# Neural-network predictions for known or invented materials (not first-principles results)

With ML-HSE06, we obtain for yttrium hafnium tin oxide (Y$_{2}$HfSnO$_{6}$) (C2, No. 5) an estimated energy band gap of 3.1 eV. With ML-HSE06, we obtain for sodium cerium praseodymium sulfide (Na$_{2}$CePr$_{2}$S$_{6}$) (C2/m, No. 12) (remark: 4f levels left out) an estimated energy band gap of 2.4 eV. With ML-HSE06, we obtain for Ca$_{2}$Sb$_{2}$Te$_{4}$S (P$\bar{3}$m1, No. 164) an estimated energy band gap of 1.0 eV. With ML-HSE06, we obtain for Ge4O7Te (Cm) an estimated energy band gap of 3.2 eV. Calculations on AcSbS (P4mm, No. 99) with ML-HSE06 yield an estimated energy band gap of 0.0 eV. Calculations on Na2PdN6 (P4/mmm) with ML-HSE06 yield an estimated energy band gap of 1.9 eV. With ML-HSE06, we obtain for lithium aluminum tantalum oxide (LiAl$_{2}$TaO$_{6}$) (R3, No. 146) an estimated energy band gap of 5.9 eV. Calculations on sodium lithium antimonide (Na$_{2}$LiSb) (P6$_{3}$/mmc, No. 194) with ML-HSE06 yield an estimated energy band gap of 1.3 eV.